Surrogate-model predictions

ML-r²SCAN+rVV10 predicts that YF3(001) (β-YF3 structure) with a CoAl(110) overlayer (remark: this method failed a lab check: a work of adhesion's change between two substrates) has an ideal work of separation of 0.67 J m⁻².

ML-r²SCAN+rVV10 gives Fm-3m Ag(111) on I4/mcm Ta2Ni(101) an ideal work of separation of 3.13 J m⁻².

ML-r²SCAN+rVV10 predicts that MgWO4(010) (wolframite structure) with a Pt(001) overlayer (remark: this method failed a lab check: a work of adhesion's change between two substrates) has an ideal work of separation of 0.76 J m⁻².

ML-r²SCAN+rVV10 gives Gd2BiO2(101) covered by Ti2N(110) an ideal work of separation of 3.06 J m⁻².

ML-r²SCAN+rVV10 gives Mo-ended MoB2(0001) (rhombohedral MoB2 structure) with a V(110) overlayer (remark: this method has passed no lab check, and failed one on pairs that react) an ideal work of separation of 5.1 J m⁻².

ML-r²SCAN+rVV10 predicts that Lu(10-10) covered by CuAu3(100) has an ideal work of separation of 3.87 J m⁻².

ML-r²SCAN+rVV10 predicts that Fm-3m Rb2PtCl6(110) on R32 Ga7Te10(01-12) has an ideal work of separation of 0.37 J m⁻².

ML-r²SCAN+rVV10 predicts that P63/mmc Er(10-11) on P63mc GaN(10-10) (remark: this method failed a lab check: work of separation) has an ideal work of separation of 3.24 J m⁻².

ML-r²SCAN+rVV10 gives TaB(111) (CrB structure) with a Ca(001) overlayer (remark: this method has passed no lab check, and failed one on pairs that react) an ideal work of separation of 2.18 J m⁻².

ML-r²SCAN+rVV10 gives CaMg2Bi2(0001) covered by Nd2O2Se(0001) an ideal work of separation of 0.95 J m⁻².

ML-r²SCAN+rVV10 predicts that P21/c Bi2O3(10-1) on Pnma Sr2Si(001) has an ideal work of separation of 1.47 J m⁻².

ML-r²SCAN+rVV10 predicts that NiB(111) covered by Pd20Te7(01-12) has an ideal work of separation of 2.5 J m⁻².